# Machine-learning estimates for possibly hypothetical materials (not calculations)

With an ML model of a dielectric-dependent hybrid+SOC, we obtain for a β-Al<sub>0.25</sub>In<sub>0.25</sub>Ga<sub>1.5</sub>O<sub>3</sub>/β-(Al<sub>0.75</sub>Ga<sub>0.25</sub>)<sub>2</sub>O<sub>3</sub> heterostructure on a (001) β-AlIn<sub>0.25</sub>Ga<sub>0.75</sub>O<sub>3</sub> substrate (remark: this method failed a lab check) an electron barrier from the first layer into the second of 1.30 eV.

Calculations on a-SiO<sub>2</sub> covered by SrSc with ML-DFT (r2SCAN) (remark: a learned potential made the glass) yield a unrelaxed work of separation of 3.04 J/m².

With ML-HSE06, on the structure from r2SCAN, we obtain for tetragonal Gd<sub>3</sub>Fe<sub>5</sub>O<sub>12</sub> (space group P4<sub>2</sub>mc, #105) an electronic permittivity in HSE06 of 4.96.

Calculations on a β-Al<sub>0.5</sub>In<sub>0.5</sub>GaO<sub>3</sub>/β-AlIn<sub>0.5</sub>Ga<sub>0.5</sub>O<sub>3</sub> heterostructure on a (001) β-Sc<sub>2</sub>O<sub>3</sub> substrate with an ML model of a dielectric-dependent hybrid+SOC (remark: this method failed a lab check) yield an electron barrier from the first layer into the second of 0.14 eV.